ML-r²SCAN predicts that tetragonal Ca7La4Cd2In2S18 in I4/mcm, #140 has an electron Frohlich coupling of 2.0.
ML-r²SCAN+U gives ZnCu3Cr2Sb2O12 in Pn-3 a gap slope with pressure of 1 meV/GPa.